At the ML-DFT-r2SCAN level, the (201) surface of niobium dioxyfluoride (NbO₂F) in No. 9 (from the bulk band edges) shows an ionization potential (IP) of 9.08 eV.